Machine-learning estimates, not calculations

cubic Nb3Sn(110) grown on hexagonal LaGa2(0001) by estimated r2SCAN+rVV10 -> work per unit area to separate the interface into two free surfaces 3.9 J/m2
tetragonal Rb2CaH4(001) grown on cubic CdSe(110) by estimated r2SCAN+rVV10 -> work per unit area to separate the interface into two free surfaces 0.38 J/m2
cubic Pt(111) grown on tetragonal Fe2B(101) by estimated r2SCAN+rVV10 -> work per unit area to separate the interface into two free surfaces 4.46 J/m2
R-3m As(0001) on Cmcm ZrSi2(001) by estimated r2SCAN+rVV10 -> work per unit area to separate the interface into two free surfaces 0.79 J/m2
MoB2(10−14) with a TiAl(101) overlayer by estimated r2SCAN+rVV10 (remark: this method has passed no lab check, and failed one on pairs that react) -> reversible work per unit area to separate the interface into two free surfaces 3.83 J/m2
cubic Ni(111) grown on rhombohedral MgTiO3(01-12) by estimated r2SCAN+rVV10 (remark: this method failed a lab check: work of separation) -> work per unit area to separate the interface into two free surfaces 1.41 J/m2
Cmcm CaAg(001) on Pnma CsPbBr3(010) by estimated r2SCAN+rVV10 (remark: this method failed a lab check: work of separation) -> work per unit area to separate the interface into two free surfaces 1.37 J/m2
cubic NiAl(111) grown on cubic Cu(100) by estimated r2SCAN+rVV10 -> work per unit area to separate the interface into two free surfaces 3.33 J/m2